{"compound": "Ca3 In7 Mg4", "space_group": "C2/m", "method": "ML-r2SCAN", "luminous transmittance of a 10 nm thick film [%]": 19.4}